Approximate values from a learned model:

When a-Ta$_{0.71}$La$_{0.29}$O$_{2.21}$ is calculated with ML-r2SCAN+rVV10 (remark: a learned potential made the glass), the Young's modulus is 85 GPa. We ran ML-r2SCAN+rVV10 on a-Hf$_{0.46}$Ti$_{0.31}$Ta$_{0.23}$O$_{2.12}$ (remark: a learned potential made the glass) and found that its Young's modulus is 126 GPa. When amorphous Y55Ca22Ni23 oxide is calculated with ML-r2SCAN+rVV10 (remark: a learned potential made the glass), the Young's modulus is 97 GPa. We ran ML-r2SCAN+rVV10 on a-Ta$_{0.68}$Ba$_{0.32}$O$_{2.02}$ (remark: a learned potential made the glass) and found that its Young's modulus is 64 GPa. We ran ML-r2SCAN+rVV10 on a-Ge$_{0.41}$S$_{0.33}$In$_{0.26}$ (remark: a learned potential made the glass) and found that its Young's modulus is 53 GPa. We ran ML-r2SCAN+rVV10 on amorphous Al56C44 oxide (remark: a learned potential made the glass) and found that its Young's modulus is 89 GPa. We ran ML-r2SCAN+rVV10 on a-Sr$_{0.58}$Ti$_{0.29}$Hf$_{0.13}$O$_{1.42}$ (remark: a learned potential made the glass) and found that its Young's modulus is 70 GPa. We ran ML-r2SCAN+rVV10 on a-Al₂O₃–SiO₂–TiO₂ (63.9 mol% Al₂O₃, 29.5 mol% SiO₂, 6.6 mol% TiO₂) (remark: a learned potential made the glass) and found that its Young's modulus is 138 GPa. When amorphous Al45Si41B14 oxide is calculated with ML-r2SCAN+rVV10 (remark: a learned potential made the glass), the Young's modulus is 81 GPa. When a-Ge$_{0.45}$Si$_{0.31}$S$_{0.24}$ is calculated with ML-r2SCAN+rVV10 (remark: a learned potential made the glass), the Young's modulus is 75 GPa. We ran ML-r2SCAN+rVV10 on amorphous Ge24Si21Se22Te33 (remark: a learned potential made the glass) and found that its Young's modulus is 23 GPa. We ran ML-r2SCAN+rVV10 on a-Se$_{0.41}$Ge$_{0.33}$Sb$_{0.26}$ (remark: a learned potential made the glass) and found that its Young's modulus is 29 GPa.